Y4Al27Co2Pt12 (C2/c) / ML-DFT-r2SCAN / predicted band gap: 0.00 eV
K(BaF4)F (P-1) / ML-DFT-r2SCAN / predicted band gap: 2.20 eV
intermetallic GaSrPtAu (P3m1) / ML-DFT-r2SCAN / Drude plasma frequency: 5.70 eV
barium iridium sulfide (BaIr4S8) (C2/m), neutral vacancy on the S sublattice (V_S), S-rich / ML-DFT-r2SCAN / defect formation energy: 2.67 eV
thallium yttrium protactinium selenide (Tl2Y2PaSe6) (C2/m) / ML-r²SCAN+rVV10 / predicted band gap: 0.76 eV
amorphous Ge0.94Zn0.06O1.94 / ML-r²SCAN with HSE06's shift (remark: a learned potential made the glass; this method failed a lab check) / predicted Tauc optical gap: 4.66 eV
rubidium niobium oxide (RbNb3O8) (R3), N substitutional on O (N_O) / ML-DFT-HSE06 (remark: further charges may be stable) / (+1/0) defect level above the top of the valence band: 1.56 eV
intermetallic Co3Ru (P4332) / ML-DFT-HSE06 / predicted band gap: 0.00 eV
(010)-oriented Y4AlSiO8N surface (P21/c), from the bulk band edges / ML-DFT-HSE06 / VBM depth below vacuum: 6.18 eV
europium tin arsenide (Eu3SnAs) (Cm) / ML-DFT-r2SCAN / predicted band gap: 0.00 eV
intermetallic MgGaIn (Cmcm) / ML-DFT-r2SCAN / electron-phonon resistivity at 300 K: 13.4 μΩ·cm
Sc(0001) on TiO2(101) (anatase structure) / ML-r²SCAN+rVV10 (remark: this method failed a lab check) / work of separation: 2.91 J/m^2
Sr2In4Te3Se9 (P3m1) / ML-r²SCAN+rVV10 / predicted band gap: 0.36 eV
zinc indium gallium nitride (Zn3In14Ga8N24) (R3) / ML-DFT-r2SCAN / r2SCAN high-frequency relative permittivity: 7.65
thallium gallium fluoride (TlGaF4) (P21/c), (100) surface, from the bulk band edges / ML-DFT-HSE06 / VBM depth below vacuum: 7.31 eV
PaMoPO7 (P4/n), 300 K / ML-r²SCAN+U / monoisotopic lattice thermal conductivity: 6.6 W m-1 K-1
Na2Se(111) [Fm-3m]/Al2O3(01-12) [R-3c] / ML-r²SCAN+rVV10 (remark: this method failed a lab check) / work of separation: 0.60 J/m^2
elemental tin (R-3m), isolated Zr solute atom / ML-r²SCAN+rVV10 / dissolution energy from the elemental solute: 1.07 eV
LiCaUF8 (I-4), at 300 K / ML-r²SCAN+U / monoisotopic lattice thermal conductivity: 1.65 W m-1 K-1
ZnCl2·H2O (Pna21) / ML-r²SCAN+U+rVV10 and HSE06 / static dielectric constant ε0: 4.99
barium zirconium titanium oxide (Ba24ZrTiO40) (C2/m) / ML-DFT-r2SCAN (remark: without LO-TO splitting) / maximum zone-center phonon frequency (no LO-TO splitting): 925 cm⁻¹
intermetallic Sr8Al9Sn3 (C2/m) / ML-DFT-r2SCAN / enthalpy of formation: -0.41 eV/atom
KNbO3/PbSnO3 on BaHf0.5Ge0.5O3(001) / an ML model of a dielectric-dependent hybrid + SOC (remark: this method failed a lab check) / valence-band edge of KNbO3 above that of PbSnO3: -0.23 eV
calcium thorium hafnium phosphide (Ca3Th2HfP6) (C2/m), temperature: 300 / ML-DFT-r2SCAN / isotropic average of the lattice thermal conductivity tensor at 300 K without isotopic disorder (phonon Boltzmann equation, r2SCAN meta-GGA): 6.2 W m-1 K-1